# Properties predicted by machine learning for known or invented materials (not calculations)

The (100) surface of BePtF6 [P-1] was studied in ML-r2SCAN meta-GGA, where its specific surface energy equals 0.28 J m-2.
Within ML-r²SCAN+rVV10, a (130)-oriented surface of Cs2Se3Ti [Cmcm] is found to have a specific surface energy of 0.31 J m-2.
amorphous Sr50Si27Al18Ti5 oxide was studied in ML-r2SCAN meta-GGA (remark: a learned potential made the glass), where its estimated bandgap energy with band tails included equals 3.88 eV.
Within ML-r2SCAN meta-GGA, largely disordered NiTl in contact with SiO2 (remark: a learned potential made the glass; this method failed a lab check) is found to have an effective gate work function φm,eff of 3.76 eV.
Within ML-r2SCAN meta-GGA, Zr3Ni4Ge4 [Immm] is found to have a compression modulus of 165 GPa.
YPd3/Ge(110) was studied in ML-r²SCAN with HSE06 band edges (remark: this method failed a lab check), where its n-type barrier height equals 0.58 eV.
As3La2Rh4Zr [Cmmm] was studied in ML-r2SCAN meta-GGA, where its G equals 49 GPa.
amorphous Ta32Sb5Se51S12 (at.%) was studied in ML-r²SCAN+rVV10 (remark: a learned potential made the glass), where its E-modulus equals 45.1 GPa.
Within ML-r2SCAN meta-GGA, a (112)-oriented surface of Co4GaSc5 [P4/mmm] is found to have a specific surface energy of 1.84 J m-2.
Within ML-r2SCAN meta-GGA, CuIrRh6 [C2/m] is found to have a formation enthalpy of 0.01 eV per atom.
Within ML-r2SCAN meta-GGA, Li14MnN5 [Cmcm] (remark: without LO-TO splitting) is found to have a maximum zone-center phonon frequency (no LO-TO splitting) of 809 1/cm.
B7Mg7N4Ti [P4/mmm] was studied in ML-r2SCAN meta-GGA, where its G equals 111 GPa.
a cubic SrSe(100)/cation-ordered rock-salt Li3NbO4(110) junction was studied in ML-r²SCAN+rVV10 with HSE06 band edges, where its hole barrier from SrSe into Li3NbO4 equals 2.62 eV.
Within ML-DFT (PBEsol), AuLa2Pt10Sc2W [P4/mmm] is found to have a compression modulus of 180 GPa.
AlIn2MgSr [I-4m2] was studied in ML-r2SCAN meta-GGA, where its formation enthalpy equals -0.38 eV per atom.
BrCuRb2S2 [R-3m] was studied in ML-r2SCAN meta-GGA, where its electronic part of the relative permittivity (εel) equals 3.51.
Cu4GdMg [Imm2] was studied in ML-r2SCAN meta-GGA, where its G equals 36.3 GPa.
Within ML-HSE06 hybrid DFT, Na3KSb2O6 [P1] is found to have an estimated energy band gap of 3.56 eV.
A (14-50)-oriented surface of C14H6N6Se [R-3] was studied in ML-r2SCAN meta-GGA, where its valence band maximum below the vacuum level equals 5.77 eV.
Within ML-r²SCAN+rVV10, P63/mmc NiSb(10-11) on F-43m InSb(110) (remark: this method failed a lab check) is found to have a separation work of 1.46 J m-2.
Within ML-r2SCAN meta-GGA, Ba2LaO6Re [Fm-3m] is found to have a G of 44.7 GPa.
BiCaClS2 [C2/m] was studied in ML-r²SCAN and r²SCAN+rVV10, where its static dielectric constant κ equals 24.6.
Within ML-HSE06 hybrid DFT, a nitrogen-on-selenium substitution in GeMg2Se4 [Pnma] (remark: further charges may be stable) is found to have a (0/1−) charge transition level above the VBM of 0.40 eV.
Within ML-r2SCAN meta-GGA, SnSi [Cmcm] is found to have a r2SCAN plasma frequency of 5.27 eV.